cubic RuAl(110) on top of cubic PbS(111) was studied in ML-r²SCAN+rVV10 (remark: this method failed a lab check), where its work per unit area to separate the interface into two free surfaces equals 1.26 J/m².